ML estimates for known or invented materials

| formula | space group | functional | result |
|---|---|---|---|
| S1 Sc3 Se2 | #71 | ML-r2SCAN+rVV10 | minimum plasma frequency 3.04 eV |
| Bi4 Ca1 Hg1 Pd6 | #2 | ML-DFT-r2SCAN | density ρ 11.2 g/cc |